Machine-learning estimates, not calculations

low quartz (SiO2), Li-O pair (Li_i–O_i)
functional: estimated HSE06
pairing energy (neutral pair from neutral constituents, isolated defects minus complex): 4.97 eV

4H-SiC (P63mc), In on C's site next to Se on Si's site
functional: surrogate HSE06
pairing energy (E_F = E_v + E_g/2, isolated defects minus complex): 2.08 eV

rutile GeO2 (P42/mnm), La on Ge's site next to interstitial Cr
functional: ML-estimated HSE06
pairing energy (neutral pair from neutral constituents, isolated defects minus complex): 3.36 eV

wurtzite AlN (P63mc), vacancy of N next to interstitial K
functional: estimated HSE06
pairing energy (neutral pair from neutral constituents, isolated defects minus complex): 2.94 eV